These calculated values have been blurred a little, so none is exact.

The approximate r²SCAN result for the segregation energy (from the interior of Ge) of the Na interstitial at the interface between Ge and the Si(110) substrate (0.8×10¹⁴ per cm²) is about 0.0 eV.
For a system consisting of S substituting for Ge at the interface between GaAs and the Ge(110) substrate (1.46×10¹⁴ per cm²) (remark: another sort of site lies lower), the approximate r²SCAN segregation energy (from the interior of Ge) is about -0.4 eV.
The segregation energy (from the interior of Si0.5Ge0.5) obtained with approximate HSE06 for substitutional Te on Ge or Si sites at the Si<sub>0.5</sub>Ge<sub>0.5</sub>/Si(110) interface (1.19×10¹⁴ per cm²) (remark: the alloy is an ordered stand-in) is about 0.0 eV.
When Be in place of Al or Ga at the interface of Al0.25Ga0.75N on GaN(0001) (0.95×10¹⁴ per cm²) is treated with approximate r²SCAN, the segregation energy (from the interior of GaN) is 0.02 eV.
What does approximate HSE06 give for the segregation energy (from the interior of Ge) of Tl in place of Ge at the interface of GaAs on Ge(001) (1.55×10¹⁴ per cm²)? about -0.55 eV.
With approximate HSE06, the segregation energy (from the interior of In0.5Al0.5P) for In<sub>0.5</sub>Al<sub>0.5</sub>P on In<sub>0.5</sub>Ga<sub>0.5</sub>P(001) with H incorporated interstitially at the interface (1.55×10¹⁴ per cm²) is 0.0 eV.
Q: What is the approximate r²SCAN segregation energy (from the interior of GaSb) for Be replacing Ga at the interface between InAs and the GaSb(001) substrate (1.33×10¹⁴ per cm²)? A: about -0.02 eV.
In approximate r²SCAN, the segregation energy (from the interior of In0.5Ga0.5As) associated with N in place of As at the interface of In0.5Al0.5As on In0.5Ga0.5As(001) (1.44×10¹⁴ per cm²) is about -0.71 eV.
In this work, the segregation energy (from the interior of Ge) for the Li interstitial at the interface between Ge and the Si(110) substrate (0.8×10¹⁴ per cm²) at the approximate r²SCAN level is 0.0 eV.
Using approximate HSE06, we find that the segregation energy (from the interior of Si) for interstitial F at the Si<sub>0.75</sub>Ge<sub>0.25</sub>/Si(110) interface (1.19×10¹⁴ per cm²) (remark: the alloy is an ordered stand-in) is -0.06 eV.
Using approximate r²SCAN, we find that the segregation energy (from the interior of Ge) for Tl_Ge or Tl_Si at the Ge/Si<sub>0.25</sub>Ge<sub>0.75</sub>(001) heterointerface (0.79×10¹⁴ per cm²) (remark: the alloy is an ordered stand-in) is 0.0 eV.
